# Approximate values from a learned model for materials that may not exist (not calculations)

When PbHfO3/SrHfO3 grown on GdScO3(001) is calculated with an ML model of a dielectric-dependent hybrid + spin-orbit coupling (remark: this method failed a lab check), the conduction band offset ΔE_c (positive if lower in PbHfO3) is 1.83 eV.
We ran ML-r²SCAN on Cs4Na4Ce3PuSe9S3 [P-1] and found that its enthalpy of formation is -1.68 eV/atom.
We ran ML-r²SCAN with HSE06 band edges on Hf5Si3 on top of InAlAs2(001) (remark: this method failed a lab check) and found that its barrier height Φ_Bn is 0.57 eV.
When the Pt3Sn(111)–Sr-terminated orthorhombic perovskite-structured SrZrO3(101) interface is calculated with ML-r²SCAN+rVV10 with HSE06 band edges, the barrier height Φ_Bn is 2.29 eV.